Estimated by a model fitted to DFT

With ML-HSE06, we obtain for the interstitial La atom in the +3 charge state in ZnTe (zinc-blende) a hopping barrier for long-range diffusion of 1.37 eV.